Estimated by a model fitted to DFT

Q: What does ML-predicted r2SCAN+rVV10 give for Pb (111)/InN (0001)A (remark: this method failed a lab check: work of separation)?
A: The work of separation is 1.7 J/m².

Task: estimate the ML-predicted r2SCAN+rVV10 result for OsSb2 (110)/tetragonal GeO2 (110).
Answer: work of separation 0.5 J/m²

Q: What does ML-predicted r2SCAN+rVV10 give for ThN (100)/Zr3Si (100)?
A: The work of separation is 2.4 J/m².

Task: estimate the ML-predicted r2SCAN+rVV10 result for RuAl (111)/Pd2Si (10-10).
Answer: work of separation 4.2 J/m²

Task: estimate the ML-predicted r2SCAN+rVV10 result for Ni (111) on top of OsB2 (110) (remark: this method has passed no lab check, and failed one on pairs that react).
Answer: work of separation 4.1 J/m²